{"compound": "β-Ga0.5Al1.5O3/β-Ga2O3 grown on β-Ga2O3(001)", "method": "an ML model of a dielectric-dependent hybrid + spin-orbit coupling", "remark": "this method failed a lab check", "conduction-band edge of β-Ga2O3 above that of β-Al1.5Ga0.5O3 [eV]": -1.27}
{"compound": "K0.5Na0.5Ta0.75Sb0.25O3/BaGeO3 on NdGaO3(001)", "method": "an ML model of a dielectric-dependent hybrid + spin-orbit coupling", "remark": "this method failed a lab check", "conduction-band edge of BaGeO3 above that of K0.5Na0.5Ta0.75Sb0.25O3 [eV]": -2.15}
{"compound": "SrZrO3/SrSnO3 on Sr0.5Ca0.5ZrO3(001)", "method": "an ML model of a dielectric-dependent hybrid + spin-orbit coupling", "remark": "this method failed a lab check", "conduction-band edge of SrSnO3 above that of SrZrO3 [eV]": -1.84}
{"compound": "β-Ga0.5Al1.5O3/β-In0.5Al0.5GaO3 grown on β-Ga2O3(−201)", "method": "an ML model of a dielectric-dependent hybrid + spin-orbit coupling", "remark": "this method failed a lab check", "conduction-band edge of β-Al0.5In0.5GaO3 above that of β-Al1.5Ga0.5O3 [eV]": -1.12}
{"compound": "Bi0.5Y0.5ScO3/NaSb0.5Ta0.5O3 grown on K0.5Ag0.5Ta0.25Sb0.75O3(001)", "method": "an ML model of a dielectric-dependent hybrid + spin-orbit coupling", "remark": "this method failed a lab check", "conduction-band edge of NaTa0.5Sb0.5O3 above that of Y0.5Bi0.5ScO3 [eV]": -0.53}
{"compound": "β-Al0.75Ga1.25O3/β-Al0.5In0.25Ga1.25O3 on β-Al1.5In0.5O3(−201)", "method": "an ML model of a dielectric-dependent hybrid + spin-orbit coupling", "remark": "this method failed a lab check", "conduction-band edge of β-Al0.5In0.25Ga1.25O3 above that of β-Al0.75Ga1.25O3 [eV]": -0.27}
{"compound": "SrSnO3/LaScO3 grown on K0.5Na0.5NbO3(001)", "method": "an ML model of a dielectric-dependent hybrid + spin-orbit coupling", "remark": "this method failed a lab check", "conduction-band edge of LaScO3 above that of SrSnO3 [eV]": 2.43}
{"compound": "BiScO3/SrSnO3 grown on KNbO3(001)", "method": "an ML model of a dielectric-dependent hybrid + spin-orbit coupling", "remark": "this method failed a lab check", "conduction-band edge of SrSnO3 above that of BiScO3 [eV]": -0.52}
{"compound": "β-AlGaO3/β-Al0.75Ga1.25O3 on β-AlIn0.5Ga0.5O3(−201)", "method": "an ML model of a dielectric-dependent hybrid + spin-orbit coupling", "remark": "this method failed a lab check", "conduction-band edge of β-Al0.75Ga1.25O3 above that of β-AlGaO3 [eV]": -0.24}
{"compound": "Pb0.5Sr0.5ZrO3/KNb0.75Ta0.25O3 grown on LaScO3(001)", "method": "an ML model of a dielectric-dependent hybrid + spin-orbit coupling", "remark": "this method failed a lab check", "conduction-band edge of KTa0.25Nb0.75O3 above that of Sr0.5Pb0.5ZrO3 [eV]": -2.05}
{"compound": "β-Ga1.5Al0.5O3/β-Lu2O3 grown on β-Ga2O3(−201)", "method": "an ML model of a dielectric-dependent hybrid + spin-orbit coupling", "remark": "this method failed a lab check", "conduction-band edge of β-Lu2O3 above that of β-Al0.5Ga1.5O3 [eV]": 1.46}
{"compound": "NaSbO3/PbSnO3 grown on SrHf0.25Ti0.75O3(001)", "method": "an ML model of a dielectric-dependent hybrid + spin-orbit coupling", "remark": "this method failed a lab check", "conduction-band edge of PbSnO3 above that of NaSbO3 [eV]": 1.43}
{"compound": "β-Al0.5Ga1.5O3/β-Al1.25In0.5Ga0.25O3 on β-Ga2O3(−201)", "method": "an ML model of a dielectric-dependent hybrid + spin-orbit coupling", "remark": "this method failed a lab check", "conduction-band edge of β-Al1.25In0.5Ga0.25O3 above that of β-Al0.5Ga1.5O3 [eV]": 0.29}
{"compound": "SrSnO3/KTaO3 on CaZrO3(001)", "method": "an ML model of a dielectric-dependent hybrid + spin-orbit coupling", "remark": "this method failed a lab check", "conduction-band edge of KTaO3 above that of SrSnO3 [eV]": -0.19}
{"compound": "Sr0.5Ba0.5HfO3/LaY0.75Al0.25O3 grown on Ba0.5Pb0.5ZrO3(001)", "method": "an ML model of a dielectric-dependent hybrid + spin-orbit coupling", "remark": "this method failed a lab check", "conduction-band edge of LaAl0.25Y0.75O3 above that of Ba0.5Sr0.5HfO3 [eV]": 1.02}
{"compound": "Sr0.5Pb0.5Zr0.25Ti0.75O3/PbHf0.5Zr0.5O3 grown on SrSnO3(001)", "method": "an ML model of a dielectric-dependent hybrid + spin-orbit coupling", "remark": "this method failed a lab check", "conduction-band edge of PbZr0.5Hf0.5O3 above that of Sr0.5Pb0.5Zr0.25Ti0.75O3 [eV]": 0.56}